Output of a DFT surrogate for real and hypothetical materials (not simulated directly).

Calculations on intermetallic Sc2Au3Rh5 (space group #36) with ML-r²SCAN yield a ħω_p of 2.95 eV.